- Zn₂Ga₂S₅ (space group C2), (1 0 0) surface, from the bulk band edges: ML-hybrid DFT (HSE06) valence band maximum below the vacuum level 7.35 eV
- Na₂LiNbO₄ (space group I4̄), (1 0 0) surface, from the bulk band edges: ML-hybrid DFT (HSE06) valence band maximum below the vacuum level 7.29 eV
- SrSi(CO₃)₂ (space group P1̄), (0 1 1) surface, from the bulk band edges: ML-hybrid DFT (HSE06) valence band maximum below the vacuum level 7.84 eV
- CaP₂O₆ (space group P2₁/c), (0 0 1) surface, from the bulk band edges: ML-DFT (r2SCAN) valence band maximum below the vacuum level 9.66 eV
- La3ZnAlS7 (space group P63), (10-10) surface, from the bulk band edges: ML-DFT (r2SCAN) valence band maximum below the vacuum level 5.77 eV
- Rb₂NpF₇ (space group P1̄), (1 1 1) surface, from the bulk band edges: ML-r2SCAN+U valence band maximum below the vacuum level 6.81 eV
- Ce(SeO3)2 (space group P21/c), (010) surface, from the bulk band edges: ML-hybrid DFT (HSE06) valence band maximum below the vacuum level 8.50 eV
- Tl₂SiSeS₂ (space group P1̄), (0 1 0) surface, from the bulk band edges: ML-hybrid DFT (HSE06) valence band maximum below the vacuum level 5.28 eV
- BaTiO₃ (space group P2₁2₁2₁), (0 1 2) surface, from the bulk band edges: ML-DFT (r2SCAN) valence band maximum below the vacuum level 5.99 eV
- SrBaAuBi (space group P2/c), (1 1 0) surface, from the bulk band edges: ML-hybrid DFT (HSE06) valence band maximum below the vacuum level 3.34 eV
- LaPO₄ (space group Cmcm), (1 1 2) surface, from the bulk band edges: ML-hybrid DFT (HSE06) valence band maximum below the vacuum level 8.35 eV
- ZnMnTi2O6 (space group R3), (0001) surface, from the bulk band edges: ML-hybrid DFT (HSE06) valence band maximum below the vacuum level 5.82 eV
- PdZrF₆ (space group P3̄1c), (0001) surface, from the bulk band edges: ML-hybrid DFT (HSE06) valence band maximum below the vacuum level 9.76 eV
- Ba₅Ga₆O₁₄ (space group P2₁/c), (0 0 1) surface, from the bulk band edges: ML-hybrid DFT (HSE06) valence band maximum below the vacuum level 5.95 eV
- KNO₃ (space group R3̄c), (101̄4) surface, from the bulk band edges: ML-hybrid DFT (HSE06) valence band maximum below the vacuum level 7.43 eV
- MgGe₂O₅ (space group P1̄), (1 1 0) surface, from the bulk band edges: ML-DFT (r2SCAN) valence band maximum below the vacuum level 7.72 eV
- SrSO₄ (space group P6₄22), (0001) surface, from the bulk band edges: ML-DFT (r2SCAN) valence band maximum below the vacuum level 6.43 eV
- Sr₄BiAsO (space group I4mm), (1 0 2) surface, from the bulk band edges: ML-DFT (r2SCAN) valence band maximum below the vacuum level 2.72 eV
- LaTeF (space group P4/nmm), (111) surface, from the bulk band edges: ML-hybrid DFT (HSE06) valence band maximum below the vacuum level 4.53 eV
- Rb₆Mg₂CrIn₃W₃F₂₄ (space group P1̄), (0 0 1) surface, from the bulk band edges: ML-hybrid DFT (HSE06) valence band maximum below the vacuum level 4.36 eV
- Hf₇ZrO₁₆ (space group P1̄), (0 1 1̄) surface, from the bulk band edges: ML-DFT (r2SCAN) valence band maximum below the vacuum level 6.76 eV
- LiYCdHg₃O₆ (space group I4̄m2), (1 0 0) surface, from the bulk band edges: ML-DFT (r2SCAN) valence band maximum below the vacuum level 5.64 eV
- Ba5Fe4Te11 (space group Pmn21), (010) surface, from the bulk band edges: ML-r2SCAN+rVV10 valence band maximum below the vacuum level 4.69 eV
- CuAlTe₂ (space group I4̄2d), (1 0 2) surface, from the bulk band edges: ML-hybrid DFT (HSE06) valence band maximum below the vacuum level 5.38 eV